Learned estimates of DFT results (not simulated directly):

- LaAl<sub>0.5</sub>Sc<sub>0.5</sub>O<sub>3</sub>–SrSnO<sub>3</sub> heterointerface, (001) orientation, at the in-plane lattice constant of LaGaO<sub>3</sub>: an ML model of a dielectric-dependent hybrid + SOC (remark: this method failed a lab check) hole barrier from the first layer into the second 0.71 eV
- CIrO<sub>4</sub> (P2/m): ML-r2SCAN bulk modulus 127 GPa
- amorphous Se58Ta23Y19 oxide: an ML model of a learned potential density 4.68 g/cm³
- Ag<sub>2</sub>Dy<sub>2</sub>Ba<sub>3</sub>O<sub>5</sub>Te<sub>2</sub> (Cmcm): ML-r2SCAN+rVV10 hole mass 0.66 m_e